Surrogate-model predictions

Compound	Space group	System	Functional	Result
silicon carbide	F-43m, no. 216	S–vacancy pair moving on the C sublattice, 3C, -2 charge state	ML-DFT-r2SCAN	migration barrier 4.35 eV
sapphire (aluminum oxide)	-	K–H complex (K_i–H_i)	estimated DFT-HSE06	Eb (isolated defects minus complex) for H_i^{-1} + K_i^{+1} → (H_i–K_i)^{0} 0.97 eV